Machine-learning estimates, not calculations

Formula & Theory & Remark & Interfacial work of separation [J m-2] \\
\hline
Hf(10-10) (P6_3/mmc) deposited on LiTl(110) (Pm-3m) & estimated r2SCAN+rVV10 & - & 2.13 \\
P63/mmc RhTe(10-10) on Fddd Ag2SO4(011) & estimated r2SCAN+rVV10 & this method failed a lab check: work of separation & 0.69 \\
Cu3Sn(001) (Pmmn) deposited on Ag2BaS2(0001) (P-3m1) & estimated r2SCAN+rVV10 & this method failed a lab check: work of separation & 1.12 \\
CrB4(101) (Pnnm) deposited on W(111) (Im-3m) & estimated r2SCAN+rVV10 & - & 4.58 \\